orthorhombic K₂PtSe₂ in Cmc2₁, interstitial K, growth conditions most conducive to defect formation by ML-r2SCAN with HSE06 band edges (remark: further charges may be stable) -> formation energy with Fermi level in mid gap 1.90 eV
GaSb/Hg0.625Zn0.375S0.1875Se0.625Te0.1875 on GaSb(001) by ML-HSE06+SOC (remark: this method failed a lab check) -> electron barrier from the first layer into the second -0.92 eV
tetragonal Cu₅Ga₂Mg in P4/mmm by ML-DFT-r2SCAN -> resistivity at 300 K 6.1 μΩ cm
orthorhombic CuO₂Sc in Pnma by ML-DFT-r2SCAN -> mean lattice thermal conductivity with one isotope of each element at 300 K by the Boltzmann equation in r2SCAN 6.6 W/(m K)
Sr–Al–Si–O glass (20 at.% Sr, 15.3 at.% Al, 7.2 at.% Si and 57.4 at.% O) by an ML model of a learned potential -> density 3.62 g/cm³
tetragonal CsIn₂O₆Ta in I4₁/a by ML-DFT-HSE06 (remark: without LO-TO splitting) -> highest zone-center phonon frequency 833 cm⁻¹
Si–Al–Y–O glass (20.1 at.% Si, 9.4 at.% Al, 6.5 at.% Y and 64 at.% O) by ML-DFT-r2SCAN (remark: a learned potential made the glass) -> predicted gap with tail states 4.66 eV
orthorhombic AgSr₃Te₈Y₃ in Pnc2 by ML-DFT-r2SCAN -> shear modulus 19.8 GPa
tetragonal Co₂Nb₂Pd in P4/mbm by ML-DFT-r2SCAN -> plasma frequency 2.85 eV
Pt (111)/CoSi (110) interface by ML-r2SCAN+rVV10 (remark: this method failed a lab check) -> work of separation 3.94 J/m²
La₀.₅Y₀.₅Al₀.₅In₀.₅O₃/LaScO₃ on a (001) SrTiO₃ substrate by an ML model of a dielectric-dependent hybrid+SOC (remark: this method failed a lab check) -> hole barrier from the first layer into the second -0.27 eV
Si–Ta–Ti–O glass (17.5 at.% Si, 8.9 at.% Ta, 5.4 at.% Ti and 68.2 at.% O) by ML-DFT-r2SCAN (remark: a learned potential made the glass) -> static dielectric constant 8.2
YCuS₂ (100)/Li₂AgSb (110) junction by ML-r2SCAN+rVV10 with HSE06 band edges -> valence offset (film less substrate) -2.37 eV
rhombohedral Ga₂GeN₄Na₂(0001) surface in R3m by ML-DFT-r2SCAN -> surface energy 0.94 J/m²
tetragonal GaMnNi₅ in P4/mmm by ML-DFT-r2SCAN -> plasma frequency 4.78 eV
triclinic Ca₂MnN₄Sr₂ in P1 by ML-DFT-r2SCAN -> hole mass 4.2 m_e